Estimated by a model fitted to DFT

Cmc21 WP2(010) on P-3m1 MgCl2(0001); surrogate r2SCAN+rVV10 (remark: this method failed a lab check: work of separation); work of interfacial separation: 0.2 J m-2
HfS$_{3}$(001) with a CuAl$_{2}$(101) overlayer; surrogate r2SCAN+rVV10 (remark: this method failed a lab check: work of separation); work of interfacial separation: 0.8 J m-2
Ti$_{6}$O(0001) with a RuAl(100) overlayer; surrogate r2SCAN+rVV10; work of interfacial separation: 6.4 J m-2
Ta(110) on Pt-ended PtCoO2(0001) (delafossite structure); surrogate r2SCAN+rVV10 (remark: this method has passed no lab check, and failed one on pairs that react); work of separation (WoS): 7.1 J m-2
ferroelectric orthorhombic HfO$_{2}$(100) with an Ir(100) overlayer; surrogate r2SCAN+rVV10 (remark: this method failed a lab check: work of separation); work of interfacial separation: 1.9 J m-2
KLuS$_{2}$(10$\bar{1}$4) with a Bi$_{2}$O$_{2}$Se(103) overlayer; surrogate r2SCAN+rVV10; work of interfacial separation: 1 J m-2
TaO$_{2}$(100) with a LiTl(110) overlayer; surrogate r2SCAN+rVV10; work of interfacial separation: 0.9 J m-2
La$_{2}$BiO$_{2}$(103) with a PrHg(110) overlayer; surrogate r2SCAN+rVV10; work of interfacial separation: 1.3 J m-2